Rough figures, taken from calculations and perturbed at random

- monoclinic HfO₂, O-site C neighboring Hf-site Zr (C(O)–Zr(Hf)): approximate HSE06 (remark: C_O–Zr_Hf(+6) has rearranged away from the named sites; C_O–Zr_Hf(+6) may not be converged; the host may rearrange around C_O(+6); C_O(+6) may not be converged) pair binding energy ((C(O)-Zr(Hf))⁶⁺ formed from C(O)⁶⁺ + Zr(Hf)⁰, isolated defects minus complex) 0.17 eV
- monoclinic ZrO₂ in P2₁/c, monoclinic, O-site N neighboring Zr-site Ti (N(O)–Ti(Zr)): approximate HSE06 pair binding energy (neutral defects, isolated defects minus complex) 0.84 eV
- AlN, Al-site Be neighboring Al-site Ge (Be(Al)–Ge(Al)): approximate HSE06 pair binding energy (EF at the CBM, isolated defects minus complex) 0.19 eV
- ZnO, Zn-site Al neighboring a Zn monovacancy (Al(Zn)–V(Zn)): approximate HSE06 pair binding energy ((Al(Zn)-V(Zn))⁰ formed from Al(Zn)⁺ + V(Zn)⁻, isolated defects minus complex) 1.13 eV
- Ge, substitutional Al impurity neighboring a substitutional C impurity (Al(Ge)–C(Ge)): approximate HSE06 pair binding energy (neutral defects, isolated defects minus complex) 0.22 eV
- HfZrO₄ in Pc, monoclinic, O-site C neighboring an O monovacancy (C(O)–V(O)), ordered alloy phase: approximate HSE06 (remark: the host may rearrange around C_O–v_O(+8); C_O–v_O(+8) may not be converged; the host may rearrange around C_O(+6); C_O(+6) may not be converged) pair binding energy ((C(O)-V(O))⁸⁺ formed from C(O)⁶⁺ + V(O)²⁺, isolated defects minus complex) -0.57 eV
- Si, substitutional Au impurity neighboring vanadium at an interstitial site: approximate HSE06 pair binding energy ((Au(Si)-vanadiumᵢ)⁰ formed from Au(Si)⁻ + vanadiumᵢ⁺, isolated defects minus complex) 2.04 eV
- beta-Si₃N₄, Si-site P neighboring a Si monovacancy (P(Si)–V(Si)): approximate HSE06 (remark: P_Si–v_Si can rearrange into a lower defect; v_Si can rearrange into a lower defect) pair binding energy (EF at midgap, isolated defects minus complex) 1.85 eV
- 3C-SiC, C antisite on the Si site neighboring a C antisite on the Si site (C(Si)–C(Si)): approximate HSE06 pair binding energy ((C(Si)-C(Si))²⁺ formed from C(Si)⁰ + C(Si)⁰ + 2 h⁺, isolated defects minus complex) 0.65 eV
- h-BN in P63/mmc, C on N's site next to a vacancy of N: approximate HSE06 (remark: C_N–v_N(+2) has rearranged away from the named sites) pair binding energy ((C(N)-V(N))²⁺ formed from C(N)⁺ + V(N)⁺, isolated defects minus complex) 0.29 eV
- zinc-blende SiGe, Si-site Ga neighboring Ge-site P (Ga(Si)–P(Ge)), ordered alloy phase: approximate HSE06 pair binding energy (EF at midgap, isolated defects minus complex) 0.69 eV
- theta-Al₂O₃, Al-site Hf neighboring an O monovacancy (Hf(Al)–V(O)): approximate HSE06 (remark: Hf_Al–v_O(+3) has rearranged away from the named sites) pair binding energy ((Hf(Al)-V(O))³⁺ formed from Hf(Al)⁺ + V(O)²⁺, isolated defects minus complex) -1.34 eV
- rutile GeO₂, Ge-site Ga neighboring Ge-site Sb (Ga(Ge)–Sb(Ge)): approximate HSE06 pair binding energy (EF at the CBM, isolated defects minus complex) 0.37 eV
- beta-Ga₂O₃ in C2/m, monoclinic, O-site S neighboring Li at an interstitial site (S(O)–Liᵢ): approximate HSE06 pair binding energy (EF at midgap, isolated defects minus complex) 0.22 eV
- GaAs, Ga-site Sn neighboring an As monovacancy (Sn(Ga)–V(As)): approximate HSE06 (remark: Sn_Ga–v_As can rearrange into a lower defect; v_As can rearrange into a lower defect) pair binding energy (neutral defects, isolated defects minus complex) 1.7 eV
- zircon-type HfSiO₄, O-site F neighboring O-site N (F(O)–N(O)): approximate HSE06 pair binding energy ((F(O)-N(O))²⁺ formed from F(O)⁺ + N(O)⁺, isolated defects minus complex) -0.08 eV
- c-In₂O₃, In monovacancy neighboring H at an interstitial site (V(In)–Hᵢ): approximate HSE06 (remark: the host may rearrange around v_In–H_i(+2); the host may rearrange around v_In(+1)) pair binding energy ((V(In)-Hᵢ)²⁺ formed from V(In)⁺ + Hᵢ⁺, isolated defects minus complex) 1.02 eV
- MgO, O-site F neighboring an O monovacancy (F(O)–V(O)): approximate HSE06 pair binding energy ((F(O)-V(O))²⁺ formed from F(O)⁺ + V(O)⁺, isolated defects minus complex) -0.6 eV
- bixbyite Sc₂O₃, Sc-site Mg neighboring a Sc monovacancy (Mg(Sc)–V(Sc)): approximate HSE06 (remark: Mg_Sc–v_Sc(+2) can rearrange into a lower defect; the host may rearrange around Mg_Sc–v_Sc(+2); the host may rearrange around v_Sc(+2); a lower state of v_Sc(+2) may be missing) pair binding energy ((Mg(Sc)-V(Sc))²⁺ formed from Mg(Sc)⁰ + V(Sc)²⁺, isolated defects minus complex) 0.9 eV
- GaN, N-site F neighboring Ga-site Mn (F(N)–Mn(Ga)): approximate HSE06 pair binding energy ((F(N)-Mn(Ga))⁻ formed from F(N)⁰ + Mn(Ga)⁻, isolated defects minus complex) 0.3 eV
- CuAu-I ordered InGaAs₂, Ga-site Be neighboring In-site Sn (Be(Ga)–Sn(In)), ordered alloy phase: approximate HSE06 (remark: Be_Ga–Sn_In(0) can rearrange into a lower defect) pair binding energy (neutral defects, isolated defects minus complex) 1.16 eV
- α-quartz SiO₂ in P3₂21, trigonal, O-site C neighboring Si-site Hf (C(O)–Hf(Si)): approximate HSE06 pair binding energy (EF at midgap, isolated defects minus complex) -0.48 eV
- α-SnO in P4/nmm, Ga on Sn's site next to N on O's site: approximate HSE06 pair binding energy ((Ga(Sn)-N(O))²⁻ formed from Ga(Sn)⁻ + N(O)⁻, isolated defects minus complex) -0.51 eV
- Cu2O in Pn-3m, Zn on Cu's site next to a vacancy of Cu: approximate HSE06 pair binding energy ((Zn(Cu)-V(Cu))⁰ formed from Zn(Cu)⁺ + V(Cu)⁻, isolated defects minus complex) 1.4 eV